crystal, symmetry, method, predicted least direct gap [eV]
cadmium(II) iodate, P3, ML-r2SCAN+rVV10, 3.82
Li2Sc2Pd3O10, C2/c, ML-r2SCAN+U+rVV10, 1.70
Si9H22ClNO6, P-1, ML-HSE06, 6.39
La4N2Te3, C2/c, ML-r2SCAN+rVV10, 1.63